Estimated by a model fitted to DFT

| Compound | Theory | Remark | Interfacial work of separation [J/m2] |
|---|---|---|---|
| InTe (110) [Fm-3m]/Sc<sub>4</sub>C<sub>3</sub> (110) [I-43d] stack | ML-predicted r2SCAN+rVV10 | this method failed a lab check: work of separation | 2.19 |
| I4/m Ta4N5(100) on Cmcm SnSe(010) | ML-predicted r2SCAN+rVV10 | this method failed a lab check: work of separation | 1.17 |
| YSb (100) [Fm-3m]/TiAl (001) [P4/mmm] stack | ML-predicted r2SCAN+rVV10 | - | 2.45 |
| I4/m Hf5Te4(110) on I4/mcm CuAl2(101) | ML-predicted r2SCAN+rVV10 | - | 1.22 |
| P4/mmm NbIr(101) on I-42m Ag2BaGeS4(001) | ML-predicted r2SCAN+rVV10 | this method failed a lab check: work of separation | 2.04 |
| NbN (001)–Ir (001) interface | ML-predicted r2SCAN+rVV10 | this method has passed no lab check, and failed one on pairs that react | 4.18 |
| Ga<sub>2</sub>O<sub>3</sub> (01-12) [R-3c]/Sr<sub>2</sub>GeSe<sub>4</sub> (010) [Ama2] stack | ML-predicted r2SCAN+rVV10 | - | 0.84 |
| Ca<sub>4</sub>Sb<sub>2</sub>O (001) [I4/mmm]/SiO<sub>2</sub> (10-11) [P3<sub>2</sub>21] stack | ML-predicted r2SCAN+rVV10 | - | 1.67 |
| I4/mmm Pt2Si(112) on Pm-3n V3Ge(110) | ML-predicted r2SCAN+rVV10 | - | 4.62 |
| Yb (100) [Fm-3m]/RbAlF<sub>4</sub> (001) [P4/mbm] stack | ML-predicted r2SCAN+rVV10 | this method failed a lab check: work of separation | 0.16 |
| Ir (111) [Fm-3m]/Nb<sub>3</sub>Au (100) [Pm-3n] stack | ML-predicted r2SCAN+rVV10 | - | 5.18 |
| Ba<sub>3</sub>SnO (100) [Pm-3m]/Ca (100) [Fm-3m] stack | ML-predicted r2SCAN+rVV10 | - | 1.24 |
| CuSe<sub>2</sub> (001) [Pnnm]/Pd<sub>2</sub>Si (10-10) [P-62m] stack | ML-predicted r2SCAN+rVV10 | - | 1.88 |
| P63/mmc Ti(10-10) on Pnma Co2Si(100) | ML-predicted r2SCAN+rVV10 | - | 6.07 |
| NbIr (110) [P4/mmm]/SnO<sub>2</sub> (100) [P4<sub>2</sub>/mnm] stack | ML-predicted r2SCAN+rVV10 | this method failed a lab check: work of separation | 3.14 |
| CsGeI<sub>3</sub> (11-20) [R3m]/AgBr (100) [Fm-3m] stack | ML-predicted r2SCAN+rVV10 | - | 0.3 |